{"compound": "PtF4 (platinum(IV) fluoride)", "space_group": "Pm", "method": "ML-r2SCAN and HSE06", "elastic constant C12 [GPa]": 29}
{"compound": "intermetallic In2Co21Au", "space_group": "R3m", "method": "ML-r²SCAN", "elastic constant C12 [GPa]": 137}
{"compound": "SrRhRuO6", "space_group": "P312", "method": "ML-r²SCAN", "elastic constant C12 [GPa]": 115}
{"compound": "Mg3Hf2ZrN6 (magnesium hafnium zirconium nitride)", "space_group": "C2/m", "method": "ML-r²SCAN", "elastic constant C12 [GPa]": 111}
{"compound": "Mg3Zn3As4", "space_group": "Cm", "method": "ML-r2SCAN+rVV10", "elastic constant C12 [GPa]": 35}
{"compound": "Mo2BiMgSrF17", "space_group": "I4/mmm", "method": "ML-r2SCAN+U", "elastic constant C12 [GPa]": 35}
{"compound": "Sc2CSb2", "space_group": "R-3m", "method": "ML-r2SCAN+rVV10", "elastic constant C12 [GPa]": 54}
{"compound": "La2CoIn", "space_group": "P4/mmm", "method": "ML-r²SCAN", "elastic constant C12 [GPa]": 35}